Rough figures, taken from calculations and perturbed at random.

The table lists the approximate HSE06 + spin-orbit coupling hole barrier from the first layer into the second for the Ge/In₀.₆₂₅Al₀.₃₇₅P heterojunction grown on Ge(110) as 0.98 eV.
The approximate HSE06 + spin-orbit coupling hole barrier from the first layer into the second for the Ge/Hg₀.₃₁₂₅Zn₀.₆₈₇₅S₀.₇₅Te₀.₂₅ heterojunction grown on Ge(110) is about 0.9 eV.
The hole barrier from the first layer into the second for the Al₀.₆₂₅Ga₀.₃₇₅As/In₀.₂₅Ga₀.₇₅P heterojunction grown on GaAs(001), according to approximate HSE06 + spin-orbit coupling, is about 0.09 eV.
Note on Al0.125Ga0.875N/In0.125Al0.875N on GaN(0001) (remark: this method failed a lab check: barrier for holes): hole barrier from the first layer into the second with approximate HSE06 + spin-orbit coupling is 0.33 eV.
For the hole barrier from the first layer into the second for the Zn₀.₅₆₂₅Mg₀.₄₃₇₅Se₀.₀₆₂₅Te₀.₉₃₇₅/Zn₀.₃₁₂₅Mg₀.₆₈₇₅Te heterojunction grown on Zn₀.₃₁₂₅Mg₀.₆₈₇₅Te(110), the approximate HSE06 + spin-orbit coupling value is about 0.29 eV.
The predicted hole barrier from the first layer into the second for the LaAl₀.₇₅Sc₀.₂₅O₃/Ba₀.₅Pb₀.₅TiO₃ heterojunction grown on SrTiO₃(001), using approximate dielectric-dependent hybrid + spin-orbit coupling, is about -1.01 eV.
At the approximate HSE06 + spin-orbit coupling level, the hole barrier from the first layer into the second for the CdSe₀.₀₆₂₅Te₀.₉₃₇₅/Hg₀.₁₂₅Cd₀.₈₇₅S₀.₁₂₅Te₀.₈₇₅ heterojunction grown on CdTe(001) is -0.1 eV.
Approximate HSE06 + spin-orbit coupling hole barrier from the first layer into the second for the AlAs/Al₀.₀₆₂₅Ga₀.₉₃₇₅As heterojunction grown on GaAs(001): about -0.43 eV.
The approximate HSE06 + spin-orbit coupling number for the hole barrier from the first layer into the second of the Si₀.₂₅Ge₀.₇₅/Ge₀.₉₆₈₇₅Sn₀.₀₃₁₂₅ heterojunction grown on Ge(001) is -0.1 eV.
Our approximate HSE06 + spin-orbit coupling estimate of the hole barrier from the first layer into the second for CdS/Hg0.375Mg0.625S on ZnSe(001) is about 0.0 eV.
Property: hole barrier from the first layer into the second; system: the LaScO₃/La₀.₅Y₀.₅Sc₀.₇₅In₀.₂₅O₃ heterojunction grown on LaScO₃(001); approximate dielectric-dependent hybrid + spin-orbit coupling value: 0.31 eV.
This section concerns the Sr₀.₅Ca₀.₅SnO₃/SrSn₀.₅Ti₀.₅O₃ heterojunction grown on SrSn₀.₅Ti₀.₅O₃(001), whose hole barrier from the first layer into the second in approximate dielectric-dependent hybrid + spin-orbit coupling is -0.3 eV.
The approximate dielectric-dependent hybrid + spin-orbit coupling data give the hole barrier from the first layer into the second for the β-Al₀.₇₅Ga₁.₂₅O₃/β-Al₀.₂₅In₀.₅Ga₁.₂₅O₃ heterojunction grown on β-Ga₂O₃(010) (remark: this method failed a lab check: barrier for holes) as about -0.12 eV.
The hole barrier from the first layer into the second that approximate HSE06 + spin-orbit coupling assigns to Hg0.625Cd0.375S/MgSe on Hg0.625Cd0.375S(001) is 0.5 eV.
What does approximate HSE06 + spin-orbit coupling give for the hole barrier from the first layer into the second of the Zn₀.₀₆₂₅Cd₀.₇₅Mg₀.₁₈₇₅S/ZnS₀.₃₇₅Se₀.₃₁₂₅Te₀.₃₁₂₅ heterojunction grown on GaAs(110)? -0.86 eV.
The hole barrier from the first layer into the second for the In₀.₅Al₀.₅As₀.₅₆₂₅Sb₀.₄₃₇₅/In₀.₀₆₂₅Al₀.₉₃₇₅P₀.₀₆₂₅Sb₀.₉₃₇₅ heterojunction grown on InAs(001), according to approximate HSE06 + spin-orbit coupling, is about -0.28 eV.
